Estimates from a network trained on simulations for materials that may not exist.

With ML-r2SCAN+rVV10 with HSE06 band edges, we obtain for monolayer SnSe2 on Pt(111) (remark: this method failed a lab check) an n-SBH of 0.11 eV. Calculations on monolayer PtSe2/Hf(10-10) with ML-r2SCAN+rVV10 with HSE06 band edges (remark: this method failed a lab check) yield an n-SBH of 1.69 eV. Calculations on monolayer ZrSe3/VTe2 with ML-r2SCAN+rVV10 with HSE06 band edges (remark: this method failed a lab check) yield an n-SBH of 0.42 eV. Calculations on monolayer h-BN/Pd(111) with ML-r2SCAN+rVV10 with HSE06 band edges (remark: this method failed a lab check) yield an n-SBH of 3.26 eV. Calculations on monolayer PdSe2/NiAl(110) with ML-r2SCAN+rVV10 with HSE06 band edges (remark: this method failed a lab check) yield an n-SBH of 1.02 eV. Calculations on monolayer SnS/NbS2 with ML-r2SCAN+rVV10 with HSE06 band edges (remark: this method failed a lab check) yield an n-SBH of 1.88 eV. Calculations on monolayer GaTe on CoSi2(111) with ML-r2SCAN+rVV10 with HSE06 band edges (remark: this method failed a lab check) yield an n-SBH of 1.27 eV. Calculations on monolayer BiOCl/AuAl2(111) with ML-r2SCAN+rVV10 with HSE06 band edges (remark: this method failed a lab check) yield an n-SBH of -0.37 eV.